At the ML-r2SCAN+rVV10 level, the cubic Cu3TaSe4 (110)/orthorhombic Bi2S3 (100) interface shows an interface dipole of 0.35 eV.
At the ML-r2SCAN+rVV10 level, the cubic YMg (100)/cubic Ar (100) interface shows an interface dipole of 0.58 eV.